Estimates, from a fitted model

For each compound: ML-estimated κ_L [W m⁻¹ K⁻¹]; ML-estimated bulk modulus [GPa]; ML-estimated shear modulus [GPa]; ML-estimated highest phonon frequency [cm⁻¹]
CsSe: 0.55 14 6.5 210
As1 Se3 Si1: 1.7 22 12.1 550
Al3 K2 Si3: 3.2 37 21.6 460
YbZn2Bi2: 2.2 46 19.4 160
ZnAg6GeTe6: 0.33 38 12.6 220
Bi1 Ge1 Nb3 Se12: 0.74 34 17.7 340
EuHgAs: 1.1 46 27.2 160
Fe2 Ge1 Ti1: 26 200 128 300